Surrogate-model predictions

1. Fm-3m Mg2Si(110) on Pnma Sb2S3(100): ML-predicted r2SCAN+rVV10 work of separation 0.9 J/m²